1. monoclinic C28H26N4NiS4 (space group Cm): ML-HSE06 hybrid DFT estimated band gap 2.80 eV
2. tetragonal Th3Ga8Ir9 (space group I4/mcm): ML-r2SCAN meta-GGA formation energy -0.77 eV per atom
3. monoclinic Mg2Pd3P2 (space group C2/m): ML-r2SCAN meta-GGA plasma frequency 3.98 eV
4. BaZrN2 (space group P4/nmm), Ti on Zr's site: ML-r2SCAN with HSE06 band edges (remark: further charges may be stable) transition level above valence band (+1/0) 0.05 eV
5. Cu3Au(111) on RhSi(001) (FeSi structure): ML-r2SCAN+rVV10 (remark: this method failed a lab check) work of separation 2.69 J/m²
6. ilmenite-type CaSnO3(01-12)/cubic InP(110): ML-r2SCAN+rVV10 with HSE06 band edges valence offset (film less substrate) -2.57 eV
7. orthorhombic BeGe2O5(110) (space group Cmcm): ML-r2SCAN meta-GGA adsorption energy of N by r2SCAN 2.51 eV
8. Ba4PdAu (space group C2/c), (31-1) surface: ML-r2SCAN+rVV10 work function 2.42 eV
9. orthorhombic Mn2GaAl (space group Pmmm): ML-r2SCAN meta-GGA formation energy -0.29 eV per atom
10. Y2CuAl (space group P4/mmm): ML-r2SCAN meta-GGA shear modulus 38.5 GPa
11. cubic Ir (space group Fm-3m), single manganese impurity atom: ML-r2SCAN meta-GGA heat of solution from its element -0.92 eV
12. Fm-3m RbI(100) on R-3m SrCN2(11-20): ML-r2SCAN+rVV10 (remark: this method failed a lab check) work of separation 0.38 J/m²
13. rhombohedral Ga2O3 (space group R-3c), F-on-O substitution, optimal growth conditions for forming the defect: ML-r2SCAN with HSE06 band edges (remark: further charges may be stable) formation energy with Fermi level in mid gap -0.76 eV
14. In0.875Ga0.125P–Si heterointerface (substrate: InP(110)): ML-HSE06+SOC (remark: this method failed a lab check) hole barrier from the first layer into the second -0.41 eV
15. Bi(0001) coating on spinel-type MgAl2O4(001): ML-r2SCAN+rVV10 with HSE06 band edges electron barrier 3.47 eV
16. monoclinic Ba2ZnO3 (space group C2/c), La-on-Ba substitution, optimal growth conditions for forming the defect: ML-r2SCAN with HSE06 band edges (remark: further charges may be stable) formation energy with Fermi level in mid gap -0.30 eV
17. orthorhombic TiPd3(013) (space group Pmmn): ML-DFT (PBEsol) surface energy 2.02 J/m²
18. 2L-As2S3 (SG 2): ML-r2SCAN+rVV10 (remark: this method failed a lab check) work of separation 0.261 J/m²
19. orthorhombic K2AgCaBr5(100) (space group Cmc21), from the bulk band edges: ML-r2SCAN meta-GGA ionization potential 5.92 eV
20. SiV4S8 (space group F-43m), (100) surface, from the bulk band edges: ML-r2SCAN meta-GGA ionization potential 5.34 eV
21. monolayer ZrNCl on Pb(100): ML-r2SCAN+rVV10 with HSE06 band edges (remark: this method failed a lab check) electron barrier 0.17 eV
22. Ni2Si on H-terminated diamond(111): ML-r2SCAN meta-GGA interface energy 0.94 J/m²
23. a-Mg57As7Sb28Se8: ML-r2SCAN+rVV10 (remark: a learned potential made the glass) formation energy -0.44 eV/atom
24. cubic Mg2AuZn(110) (space group Fm-3m): ML-RPBE adsorption energy of N by RPBE 0.66 eV